PdSe (space group P42/mbc), Br on Se's site | ML-r2SCAN with HSE06 band edges (remark: further charges may be stable) | transition level ε(1+/0) measured from the VBM: 0.9 eV